Machine-learning estimates, not calculations

crystal	theory	remark	result
ScPt(110) [Pm-3m] deposited on TiO2(101) [I4_1/amd]	ML-estimated r2SCAN+rVV10	this method failed a lab check: work of separation	work of separation per unit area 1.72 J/m2
LuMg(110) [Pm-3m] deposited on W(110) [Pm-3n]	ML-estimated r2SCAN+rVV10	-	work of separation per unit area 3.83 J/m2
Cr3C(010) [Pnma] deposited on W(110) [Im-3m]	ML-estimated r2SCAN+rVV10	-	work of separation per unit area 6.23 J/m2
Ag(111) [Fm-3m] deposited on La(0001) [P6_3/mmc]	ML-estimated r2SCAN+rVV10	-	work of separation per unit area 2.08 J/m2
RhTe(10-11) [P6_3/mmc] deposited on ZrAl3(101) [I4/mmm]	ML-estimated r2SCAN+rVV10	-	work of separation per unit area 3.29 J/m2
NbRh3(110) [Pm-3m] deposited on NbPd3(112) [I4/mmm]	ML-estimated r2SCAN+rVV10	-	work of separation per unit area 4.15 J/m2
Pm-3n Mo3Ga(111) on F-43m BAs(111)B	ML-estimated r2SCAN+rVV10	this method failed a lab check: work of separation	work of separation per unit area 3.69 J/m2
FeAs2(010) [Pnnm] deposited on RbAgO(110) [I4/mmm]	ML-estimated r2SCAN+rVV10	-	work of separation per unit area 0.37 J/m2
Ccce AuSn4(001) on I4/mmm In(001)	ML-estimated r2SCAN+rVV10	-	work of separation per unit area 0.97 J/m2
Im-3m W(110) on I4/mmm TiAl3(001)	ML-estimated r2SCAN+rVV10	-	work of separation per unit area 5.29 J/m2
Ba2CaWO6(110) [I4/m] deposited on ZnIn2Se4(100) [I-4]	ML-estimated r2SCAN+rVV10	-	work of separation per unit area 0.37 J/m2
P-6m2 ZrTe(10-10) on Pa-3 SrN2O6(110)	ML-estimated r2SCAN+rVV10	this method failed a lab check: work of separation	work of separation per unit area 0.27 J/m2
Pt2B(0001) [P6_3/mmc] deposited on SrSn(001) [Cmcm]	ML-estimated r2SCAN+rVV10	-	work of separation per unit area 2.51 J/m2
HoTl(110) [Pm-3m] deposited on Mg2Sn(111) [Fm-3m]	ML-estimated r2SCAN+rVV10	this method failed a lab check: work of separation	work of separation per unit area 1.21 J/m2
HfH2(101) [I4/mmm] deposited on Y2Si2O7(110) [C2/m]	ML-estimated r2SCAN+rVV10	this method failed a lab check: work of separation	work of separation per unit area 0.93 J/m2
Mg(0001) on top of SnO2(101) (rutile structure)	ML-estimated r2SCAN+rVV10	this method failed a lab check: a work of adhesion's change between two substrates	interface separation energy 5.17 J/m2
Be(0001) [P6_3/mmc] deposited on Cu2ZnSiS4(010) [Pmn2_1]	ML-estimated r2SCAN+rVV10	this method failed a lab check: work of separation	work of separation per unit area 0.81 J/m2
TaC(100) [Fm-3m] deposited on HgIn(11-20) [R-3m]	ML-estimated r2SCAN+rVV10	-	work of separation per unit area 1.16 J/m2
LaH2(111) [Fm-3m] deposited on InPO4(010) [Cmcm]	ML-estimated r2SCAN+rVV10	this method failed a lab check: work of separation	work of separation per unit area 2.4 J/m2
RuAl(110) on top of Li2CO3(001) (zabuyelite structure)	ML-estimated r2SCAN+rVV10	this method failed a lab check: a work of adhesion's change between two substrates	interface separation energy 0.39 J/m2
Al(111) on N-ended Ta2N(0001) (ε-Fe2N structure)	ML-estimated r2SCAN+rVV10	this method has passed no lab check, and failed one on pairs that react	interface separation energy 2.11 J/m2
CoPt(001) [P4/mmm] deposited on FeSe2(101) [Pnnm]	ML-estimated r2SCAN+rVV10	this method failed a lab check: work of separation	work of separation per unit area 2.31 J/m2
Al(111) on top of LiCl(110) (rock salt structure)	ML-estimated r2SCAN+rVV10	this method failed a lab check: a work of adhesion's change between two substrates	interface separation energy 0.28 J/m2
TiAl3(101) [I4/mmm] deposited on NaMgF3(001) [Pnma]	ML-estimated r2SCAN+rVV10	this method failed a lab check: work of separation	work of separation per unit area 0.69 J/m2